Formula & Space group & Case & Theory & Remark & Result \\
\hline
AlBi₁₀B₅O₂₄ & P1 & (203) face, from the bulk band edges & ML-r2SCAN & - & ionization potential 5.83 eV \\
amorphous Ti78As22 oxynitride with 5% N & - & - & ML-HSE06 & a learned potential made the glass & estimated gap with tail states 3.53 eV \\
TlBiS₂(0001) [R3̄m]/TiPtSn(100) [F4̄3m] heterojunction & - & - & ML-r2SCAN+rVV10 with HSE06 band edges & - & valence offset (film less substrate) -0.35 eV \\
KCr(C2O4)2·2H2O & C2/m & - & ML-r2SCAN+U & - & shear modulus 11.7 GPa \\
C₁₂H₂₈N₂O₄Pd & P1̄ & - & ML-r2SCANh & - & static dielectric constant 3.69 \\
W(110) on a Ca-terminated CaZrO₃(010) substrate & - & - & ML-r2SCAN+rVV10 with HSE06 band edges & - & electron barrier 1.24 eV \\
non-crystalline As₂₆Te₁₅Se₅₉ (at.%) & - & - & ML-r2SCAN+rVV10 & a learned potential made the glass & density 4.64 g/cm³ \\
RhAlB & P2₁/m & (011) face & ML-r2SCAN & - & surface energy 1.46 J/m2 \\